Surrogate-model predictions

Calculations on a nearest-neighbor pair of a H interstitial and Cd in place of one Si atom in hafnon, HfSiO4 with estimated HSE06 (remark: shallow levels aren't counted) yield a transition level below conduction band (-1/-3) of 1.49 eV.